Surrogate-model predictions

We ran ML-r2SCAN+rVV10 on orthorhombic IrSi(010) grown on bcc Nb(110) and found that its ideal work of separation (W_sep) is 4.68 J/m². We ran ML-r2SCAN+rVV10 on Pnma Co2Si(001) on Fddd TiSi2(111) and found that its ideal work of separation (W_sep) is 3.82 J/m². We ran ML-r2SCAN+rVV10 on L12 VIr3(100) grown on cubic CaO(100) (remark: this method failed a lab check: work of separation) and found that its ideal work of separation (W_sep) is 1.42 J/m². We ran ML-r2SCAN+rVV10 on Cmcm Y3Ge4(001) on P-3m1 La2O2Se(0001) (remark: this method failed a lab check: work of separation) and found that its ideal work of separation (W_sep) is 1.24 J/m². When Fm-3m HfN(100) on Fm-3m CoSi2(110) is calculated with ML-r2SCAN+rVV10, the ideal work of separation (W_sep) is 2.76 J/m². We ran ML-r2SCAN+rVV10 on cubic Yb(111) grown on fcc Rh(111) and found that its ideal work of separation (W_sep) is 3.66 J/m². When Fm-3m LaBi(100) on Fm-3m ErAs(100) is calculated with ML-r2SCAN+rVV10, the ideal work of separation (W_sep) is 0.86 J/m². When tetragonal MoO2(101) grown on NaTl-type LiGa(111) is calculated with ML-r2SCAN+rVV10, the ideal work of separation (W_sep) is 2.16 J/m². We ran ML-r2SCAN+rVV10 on MAX-phase V2GaC(0001) grown on tetragonal RbAgO(110) (remark: this method failed a lab check: work of separation) and found that its ideal work of separation (W_sep) is 3.12 J/m². We ran ML-r2SCAN+rVV10 on bcc Mo(100) grown on rock-salt TbN(100) (remark: this method failed a lab check: work of separation) and found that its ideal work of separation (W_sep) is 2.79 J/m². We ran ML-r2SCAN+rVV10 on tetragonal CuInS2(101) grown on rhombohedral BaTiO3(11-20) and found that its ideal work of separation (W_sep) is 0.83 J/m². We ran ML-r2SCAN+rVV10 on tetragonal YB4(100) grown on rhombohedral Bi2Se3(0001) (remark: this method failed a lab check: work of separation) and found that its ideal work of separation (W_sep) is 1.78 J/m². When Ce(001) in contact with ZrO2(101) (tetragonal zirconia type) is calculated with ML-r2SCAN+rVV10 (remark: this method failed a lab check: a work of adhesion's change between two substrates), the separation work is 1.86 J/m². We ran ML-r2SCAN+rVV10 on cubic YbHg(111) grown on fcc Pt(111) and found that its ideal work of separation (W_sep) is 3.43 J/m². When Fm-3m AcH2(110) on R-3m NaInSe2(10-14) is calculated with ML-r2SCAN+rVV10 (remark: this method failed a lab check: work of separation), the ideal work of separation (W_sep) is 1.4 J/m². When monoclinic Te2O5(100) grown on hexagonal MoTe2(0001) is calculated with ML-r2SCAN+rVV10, the ideal work of separation (W_sep) is 0.35 J/m².